# Predictions of a model fitted to DFT for real and hypothetical materials (not simulated directly)

ZrRh$_{2}$Ga$_{9}$ (I4/m), (110) surface / ML-r²SCAN / surface energy: 0.83 J/m2
ordered Ba$_{0.125}$Ca$_{0.875}$I$_{2}$ (P4$_{2}$/mnm), (210) surface / ML-r²SCAN+rVV10 / surface energy: 0.29 J/m2
Sr$_{2}$LaTaO$_{6}$ (P2$_{1}$/c), (111) surface / ML-r²SCAN / surface energy: 0.99 J/m2
Sr$_{2}$ScSbO$_{6}$ (I4/m), (101) surface / ML-r²SCAN / surface energy: 1.59 J/m2
LiMgBeGaTe$_{4}$ (I-4), (102) surface / ML-r²SCAN+rVV10 / surface energy: 0.49 J/m2
Ba$_{4}$Ti$_{3}$YN$_{8}$ (Pmmn), (010) surface / ML-r²SCAN / surface energy: 0.70 J/m2
tetragonal MgBaBe(SeO4)F4 (110) (I-4m2) / ML-r²SCAN / surface energy: 0.56 J/m2
Y$_{2}$Pt$_{4}$Ga$_{3}$Sn (P-4m2), (001) surface / ML-r²SCAN / surface energy: 1.27 J/m2
Bi6TaO12 (P-1), (10-1) surface / ML-r²SCAN / surface energy: 0.37 J/m2
Fr$_{2}$ZrS$_{3}$ (P2$_{1}$/c), (12-1) surface / ML-r²SCAN+rVV10 / surface energy: 0.32 J/m2
CaMg$_{2}$BiN (P1), (011) surface / ML-r²SCAN / surface energy: 0.82 J/m2
K$_{2}$BiTaO$_{6}$ (Fm-3m), (110) surface / ML-r²SCAN / surface energy: 1.07 J/m2